Approximate values: calculated results with some random noise added.

Note on As_N at the In₀.₂₅Ga₀.₇₅N/GaN(0001) interface (incorporated dose: 0.71x10^14 at/cm2): energy of segregation to the interface from within In₀.₂₅Ga₀.₇₅N with approximate r2SCAN is -0.02 eV.
The approximate HSE06 trap level E_t − E_v (2+/0) for the Oᵢ-Oᵢ associate in zinc blende SiGe (ordered arrangement of the alloy atoms) (remark: O_i–O_i(+2) can rearrange into a lower defect; the host may rearrange around O_i–O_i(+2); at or just beyond a band edge in HSE06) is -0.59 eV.
If approximate HSE06 is used for In on Hf's site next to interstitial Li in monoclinic HfO2 (P21/c), the resulting metastable trap level E_t − E_v (0/-) is about 5.84 eV.
Within the approximate r2SCAN approximation, the trap level E_t − E_v (2+/+) for Hf on Y's site next to a vacancy of Y in cubic Y2O3 (Ia-3) (remark: the host may rearrange around Hf_Y–v_Y(+2); the host may rearrange around Hf_Y–v_Y(+1)) takes the value about 0.07 eV.
The φ_Bp obtained with approximate r2SCAN with HSE06 band edges for Ni₃Ge deposited on ZnO(0001̄) (remark: this method failed its lab check) is about 2.34 eV.
The approximate r2SCAN+rVV10 result for the unrelaxed work of separation W_sep of monolayer ZrSe₃ on a graphite electrode is about 0.23 J m⁻².
The predicted energy of segregation to the interface from within GaAs for O_As at the AlAs/GaAs(001) interface (incorporated dose: 1.56x10^14 at/cm2) (remark: a nearly equal site gives another shift), using approximate r2SCAN, is -1.02 eV.
Using approximate HSE06, we find that the energy barrier for three-dimensional migration for interstitial Ti diffusion in zinc blende ZnS (q=+1, unpaired electrons: 3) (remark: If the spin changes on the way, to 1 unpaired electrons, the barrier in r2SCAN could be as low as 1.22 eV; If the spin changes on the way, to 1 unpaired electrons, the barrier in HSE06 could be as low as 1.34 eV) is about 2.39 eV.
The binding energy E_b for (N_O–Hᵢ)³⁺ from N_O²⁺ + Hᵢ⁺ (positive means attraction) obtained with approximate PBE0 for the Hᵢ-N_O associate in bixbyite In₂O₃ is about -0.47 eV.
Approximate r2SCAN | As-vacancy-assisted migration of As-site S in zinc blende GaAs (q=+2) (remark: The guest and the vacancy have formal charges of one sign, so they may repel, and be kept together only by the definition) | energy at the top of the highest solute-atom jump | 1.94 eV
The approximate HSE06 with spin–orbit coupling result for the ΔΦ_Bn of the Se impurity occupying the Si site with 2 Ti, 2 Ge and 1 Si neighbours at the interface between Si₀.₅Ge₀.₅ and amorphous Ti₀.₅₀(Si,Ge)0.50 (plane 1, site 3, wide sample 3) is about 0.0 eV.
Next is the Fᵢ-As_Si associate in 4H-SiC, where approximate HSE06 puts the binding energy E_b for neutral pair from neutral constituents (positive means attraction) at 3.85 eV.
Our approximate r2SCAN with HSE06 band edges estimate of the φ_Bn for WSi₂ deposited on GaN(0001̄) (remark: this method failed its lab check) is about 0.1 eV.
The approximate r2SCAN functional places the lowest calculated energy vs. the NN pair (charge -2, separation 4.5 Å) for the Li_Ga-Al_Ga associate in wurtzite GaN at about -0.1 eV.
Estimated metastable trap level E_t − E_v (0/-) for the Hᵢ-Ti_Hf associate in monoclinic HfO₂ (P2₁/c) (approximate r2SCAN): about 3.54 eV.
Going by approximate r2SCAN+rVV10 with HSE06 band edges, the hole barrier from PtSSe into PtSeTe for a bilayer with PtSeTe on top of PtSSe (remark: this method failed a lab check: barrier for holes) should be about -0.6 eV.
The trap level E_t − E_v (0/-) that approximate HSE06 assigns to the V_O-N_O associate in alpha-quartz GeO₂ (remark: N_O–v_O(0) has rearranged away from the named sites; N_O–v_O(-1) has rearranged away from the named sites) is 4.51 eV.
